| Compound | Space group | Functional | Average interband ε₂ between 800 and 2500 nm |
|---|---|---|---|
| DyNiGa | P-62m | ML-DFT-r2SCAN | 31.3 |
| Sc₂GaCo | P4/mmm | ML-DFT-r2SCAN | 17.6 |
| TiSiSb2 | Pm | ML-DFT-r2SCAN | 29.1 |
| Ti₂Nb₆SbMoRh₁₀ | P-4m2 | ML-DFT-r2SCAN | 43.9 |
| La₂PtAs | Cmcm | ML-r2SCAN+rVV10 | 9.3 |
| Zr6RhSn2 | P-62m | ML-DFT-r2SCAN | 29.8 |
| Zr₂Pb₂Ru | I4/mmm | ML-DFT-r2SCAN | 29.8 |
| Mg₁₃Zr₃In₂₁Ga₃ | Immm | ML-DFT-r2SCAN | 72.5 |